MoBaO₄ in I4₁/amd; ML-HSE06; electronic dielectric constant: 2.89
Ta₂Nd₂O₇Br₂ in C2/m; ML-HSE06; electronic dielectric constant: 4.45
ordered Ge₀.₅Si₀.₅Sb in P2/m; ML-r2SCAN; high-frequency dielectric constant ε∞ (r2SCAN): 10.3
SnRa₂O₄ in I4/mmm; ML-HSE06; electronic dielectric constant: 3.96